Approximate values from a learned model for real and hypothetical materials (not simulated directly):

Formula & Theory & Remark & Interface separation energy [J/m²] \\
\hline
Pd(001) bonded to Ta$_{2}$Si(112) (CuAl2 structure) & ML-r2SCAN+rVV10 & this method failed a lab check & 5.00 \\
Pd(111) bonded to Ta-terminated Ta$_{2}$B(001) (CuAl2 structure) & ML-r2SCAN+rVV10 & this method failed a lab check & 5.52 \\
Ag(111) bonded to BaO(001) (rock salt structure) & ML-r2SCAN+rVV10 & this method failed a lab check & 0.65 \\
Nb(110) on W-ended WC(0001) (tungsten carbide structure) & ML-r2SCAN+rVV10 & this method failed a lab check & 5.22 \\
TiAl(101) bonded to LiGaO$_{2}$(010) (β-NaFeO2 structure) & ML-r2SCAN+rVV10 & this method failed a lab check & 2.15 \\
Sb(0001) on ZrO2(210) (polar orthorhombic hafnia structure) & ML-r2SCAN+rVV10 & this method failed a lab check & 0.47 \\
Ce(001) bonded to Ti$_{5}$Si$_{3}$(10$\bar{1}$0) (Mn5Si3 structure) & ML-r2SCAN+rVV10 & this method failed a lab check & 3.00 \\
Pt(111) on MoN(10−11) (δ-MoN structure) & ML-r2SCAN+rVV10 & this method failed a lab check & 3.76 \\
Al$_{3}$Sc(111) bonded to NiSi(011) (MnP structure) & ML-r2SCAN+rVV10 & this method failed a lab check & 2.56 \\
Sn(100) on O-ended PtCoO2(01−11) (delafossite structure) & ML-r2SCAN+rVV10 & this method failed a lab check & 1.77 \\
Nb(110) bonded to LiAlO$_{2}$(100) (γ-LiAlO2 structure) & ML-r2SCAN+rVV10 & this method failed a lab check & 1.00 \\
Cu(001) on Na2O(110) (antifluorite structure) & ML-r2SCAN+rVV10 & this method failed a lab check & 1.14 \\
Pt(001) bonded to SnO$_{2}$(110) (rutile structure) & ML-r2SCAN+rVV10 & this method failed a lab check & 1.74 \\
Pb(111) bonded to Mo$_{2}$N(100) (anti-anatase structure) & ML-r2SCAN+rVV10 & this method failed a lab check & 1.75 \\
W(110) on GaPO4(01−12) (berlinite structure) & ML-r2SCAN+rVV10 & this method failed a lab check & 1.83 \\
Sn(100) bonded to Ga$_{2}$O$_{3}$(11$\bar{2}$0) (corundum structure) & ML-r2SCAN+rVV10 & this method failed a lab check & 0.64 \\
Zr(0001) bonded to SrMoO$_{4}$(112) (scheelite structure) & ML-r2SCAN+rVV10 & this method failed a lab check & 2.51 \\
Ga(010) bonded to BaO-terminated BaZrO$_{3}$(001) (cubic perovskite structure) & ML-r2SCAN+rVV10 & this method failed a lab check & 0.90 \\
CuAu(101) bonded to SiO$_{2}$(110) (rutile structure) & ML-r2SCAN+rVV10 & this method failed a lab check & 0.76 \\
Sr(001) bonded to LaGaO$_{3}$(010) (orthorhombic perovskite structure) & ML-r2SCAN+rVV10 & this method failed a lab check & 2.61 \\
Ni(001) bonded to Ta-terminated TaB$_{2}$(0001) (aluminium diboride structure) & ML-r2SCAN+rVV10 & this method failed a lab check & 5.77 \\
Cd(0001) on NbSi2(0001) (C40 structure) & ML-r2SCAN+rVV10 & this method failed a lab check & 1.71 \\
V(110) bonded to YAlO$_{3}$(100) (orthorhombic perovskite structure) & ML-r2SCAN+rVV10 & this method failed a lab check & 2.29 \\
Cu(111) on BaSO4(100) (baryte structure) & ML-r2SCAN+rVV10 & this method failed a lab check & 0.48 \\